Formula, Space group, Case, Theory, Remark, Result
cubic Ir4VHf, F-43m, -, ML-DFT (r2SCAN), -, shear modulus 136 GPa
a-Si-Te-O (cation ratio Si:Te = 55:45), -, -, ML-r2SCAN+rVV10, a learned potential made the glass, mass density (ρ) 3.92 g/cm³
monoclinic GaPdY2, P21/m, (10-1) surface, an ML model of the study of adsorption in HSE06 (starting from r2SCAN's structures), -, E_ad of H using HSE06 -0.77 eV
RbNa6CaBi3Te3, R3, (13-41) surface, ML-r2SCAN+rVV10, -, specific surface energy 0.41 J m-2
orthorhombic NiFeKF6, Pnma, -, ML-r2SCAN+U, -, compression modulus 58 GPa
tetragonal Ni10Zr5Er6La4, I4/mmm, "Ni vacancy migration, path: the easiest", ML-r2SCAN on a learned potential's paths, -, migration energy barrier 1.26 eV
AuCu on H-terminated diamond(001), -, -, ML-r2SCAN with HSE06 band edges, this method failed a lab check, electron injection barrier 4.91 eV
Ti2CCl2/ML MoSSe (Se side down) junction, -, -, ML-r2SCAN+rVV10 with HSE06 band edges, this method failed a lab check, electron injection barrier 1.10 eV
monoclinic Al4TaScO10, Cm, -, ML-hybrid DFT (HSE06), -, static k value 12.9
Ta2B in contact with 3C-SiC(100), -, -, ML-r2SCAN with HSE06 band edges, this method failed a lab check, electron injection barrier 0.41 eV
orthorhombic PtPdP, Pnma, -, ML-DFT (r2SCAN), without LO-TO splitting, highest phonon wavenumber at q = 0 (without LO–TO splitting) 400 cm-1
triclinic Cs6Y8O18, P-1, -, ML-DFT (r2SCAN), -, static k value 11.7
cubic Ta, Im-3m, isolated Fe impurity, ML-DFT (r2SCAN), -, enthalpy of dissolution of the solute from its elemental form 0.37 eV
Cs2TiSnW2O8(AsO4)2, Pm, (11-2) surface, ML-DFT (r2SCAN), -, specific surface energy 0.56 J m-2
"GdTaO4(010) [P2/c] covered by W(110) [Pm-3n], fit 2", -, -, ML-r2SCAN+rVV10, this method failed a lab check, separation work 1.76 J m-2
monoclinic Ti2HoC3, C2/m, -, ML-DFT (r2SCAN), -, formation enthalpy -0.66 eV per atom